Approximate values: calculated results with some random noise added.

In the case of a pair made of hafnium incorporated on the aluminum sublattice and a vacancy on the nitrogen sublattice (Hf_Al–V_N) in wurtzite AlN (P6₃mc), the association energy (> 0 is attractive) for neutral pair from neutral constituents from approximate HSE06 is about 2.81 eV.
The short answer is that the approximate r2SCAN trap level Et − Ev (2+/3+) for a pair made of carbon incorporated on the nitrogen sublattice and carbon incorporated on the silicon sublattice (C_N–C_Si) in β-Si₃N₄ is about -1.15 eV.
Modelling gallium incorporated on the hafnium sublattice (Ga_Hf) in monoclinic HfZrO₄ (Pc, ordered alloy phase) (remark: some electrons of Ga_Hf(-3) may be the host's own; the host may rearrange around Ga_Hf(-3)) with approximate HSE06, one finds that the trap level Et − Ev (3−/−) is 5.4 eV.
Entry for a crystalline zirconium nitride/a-HfO₂ gate stack, with 2 interfacial O atoms per nm² (remark: a learned potential made the glass): approximate r2SCAN unrelaxed W_sep = 3.2 J/m2.
With approximate HSE06, the association energy (> 0 is attractive) for C_O⁻ + Y_Hf⁻ → (C_O-Y_Hf)²⁻ for C on O's site next to Y on Hf's site in HfO2 (Pca21) is about -0.39 eV.
System: substitutional S on the As or P site at the In₀.₅Al₀.₅As/InP(001) heterointerface (at a coverage of 1.43 × 10¹⁴ atoms cm⁻²); functional: approximate r2SCAN; ΔE for solute transfer (bulk InP → bulk In₀.₅Al₀.₅As): about 0.05 eV.
Estimated bulk-to-site segregation energy for Se substituting for Si in the amorphous Ti₀.₅₀(Si,Ge)0.50 contact film on Si₀.₅Ge₀.₅ (site 19 with 7 Ti, 1 Ge and 1 Si neighbors, wide sample 2) (approximate r2SCAN (VASP, relaxed)): about -2.0 eV.
Checked the approximate r2SCAN (Ansatz, on a learned potential's structure, mesh ang: 32) average segregation energy per defect for a Σ17(410) grain boundary in Cu with S in hole 1 and O for its roomy atom and got -0.84 eV.
For a pair made of lanthanum incorporated on the zirconium sublattice and silicon incorporated on the zirconium sublattice (La_Zr–Si_Zr) in m-ZrO₂, the approximate HSE06 association energy (> 0 is attractive) for La_Zr⁻ + Si_Zr⁺ → (La_Zr-Si_Zr)⁰ is 0.9 eV.
Here the average segregation energy per defect for Cu Σ3(111) GB + O_i (site 3, 3× cell) is given by approximate r2SCAN (Ansatz, relaxing) as about -0.72 eV.
At the approximate HSE06 with spin–orbit coupling level, the conduction band step from Ge to Hg₀.₀₆₂₅Zn₀.₇₅Mg₀.₁₈₇₅Se for the interface of germanium with Hg₀.₀₆₂₅Zn₀.₇₅Mg₀.₁₈₇₅Se, coherently strained to (110)-oriented Ge (remark: this method failed a lab check: barrier for electrons) is 0.0 eV.
